{"formula": "cesium sodium calcium bromide Cs₃Na₃CaBr₈", "sg": "R3̄m", "xc": "ML-r2SCAN+rVV10", "electron density of states mass [m_e]": 0.39}
{"formula": "Sn₆As₂Te₃Se", "sg": "C2/m", "xc": "ML-r2SCAN+rVV10", "reflectance (dip in reflectance) [%]": 66.1}